We used a machine-learned model to estimate what the named method would give for every value below; these are not calculations or measurements. Some random noise has been added.

In this work, the interfacial segregation energy (energy at the preferred interface site, taking the semiconductor interior as zero) for the Zr_i defect located at the Ge(001)/PtAl2 boundary (remark: an idealized interface) at the surrogate r2SCAN level is about -3.2 eV.
The predicted relaxed work of adhesion for the TiN(001)/sinoite-type Si2N2O(110) stack with 7.9e14 F atoms per square centimetre between the layers (remark: this method failed its lab check), using surrogate r2SCAN+rVV10, is 1.4 J/m2.
For a system consisting of an interface between Pd and SiGe(110) containing S at a site normally held by Si (remark: an idealized interface), the surrogate r2SCAN interfacial segregation energy is -1.84 eV.
Our surrogate HSE06 estimate of the neutral-pair binding energy (positive when the pair is more stable than its separate neutral parts) for an interstitial H atom and Ti at a site normally held by W on neighbouring sites in bulk 2H-WSe2 is about 1.8 eV.
The surrogate r2SCAN number for the best-site segregation energy (interface minus semiconductor interior) of the BaSi6 (relaxed from COD 8103027)/Si(001) interface with a single N interstitial (remark: an idealized interface) is -2.44 eV.
For reference, the surrogate HSE06 defect-pair binding energy for one Sb atom in place of a host Si atom paired with the Si vacancy at nearest-neighbour distance in SiGe, ordered as zinc blende (the real alloy is random) (remark: all defects neutral) is 1.6 eV.
The surrogate HSE06 pair binding energy for the 1NN complex of the Bi-on-O substitution with In on the La sublattice in La2O3 (P-3m1) (remark: all defects neutral) is 1.5 eV.
Next is the nearest-neighbour configuration of Sr substituting for Ge and the C_i defect in quartz-type GeO2, where surrogate HSE06 puts the neutral complex binding energy at 4.39 eV.
Estimated relaxed interfacial work of separation for the interface between Cr(110) and SiO2(111) (α-cristobalite structure) containing Al at an areal density of 10.5 nm^-2 (remark: not checked against measurements) (surrogate r2SCAN): 1.7 J/m2.
Turning to Pd(001) deposited over C at 0.44 monolayer coverage on PtCoO2(01-12) (delafossite structure) (remark: not checked against measurements), the surrogate r2SCAN interfacial work of separation amounts to about 1.1 J/m2.
When the 1NN complex of an extra Na atom between lattice sites with Hf at an interstitial site in MoS2 (P63/mmc) is treated with surrogate HSE06, the binding energy (neutral pair relative to its separate neutral parts, positive if bound) is about 0.61 eV.
Going by surrogate r2SCAN+rVV10, the interfacial work of separation (both surfaces relaxed, impurity retained by the one that binds it more strongly) for TiN(001) on Nb2O5(111) (B-type pentoxide structure) with an amount of O equivalent to 0.59 ML between them (remark: this method failed a lab check: a work of adhesion's change between two substrates) should be 0.5 J/m2.
Entry for As substituting for Si at the plane of contact between Ta2B and Si(110) (remark: an idealized interface): surrogate r2SCAN segregation energy (dopant energy at the best interface site minus that inside the semiconductor) = -0.8 eV.
Estimated neutral-pair binding energy for LaAlO3 with an interstitial F atom sitting right next to P on the O sublattice (surrogate HSE06): about 2.0 eV.
Surrogate HSE06 predicts the neutral binding energy (referenced to the two isolated neutral defects, positive if pairing is favoured) for the N_i defect directly beside an extra vanadium atom between lattice sites in germanium to be 2.8 eV.
Surrogate HSE06 | a pair of adjacent defects in germanium comprising the Te_Ge substitutional defect and the Cu interstitial | neutral complex binding energy | about 0.02 eV
